Surrogate-model predictions

Pmmn Cu3Sn(100) on Cmc21 Si2N2O(100)
functional: ML-predicted r2SCAN+rVV10
remark: this method failed a lab check: work of separation
ideal work of separation: 2.3 J/m2

trigonal SrMg2Sb2(0001) with a MAX-phase Zr2InN(0001) overlayer
functional: ML-predicted r2SCAN+rVV10
remark: this method failed a lab check: work of separation
ideal work of separation: 1.7 J/m2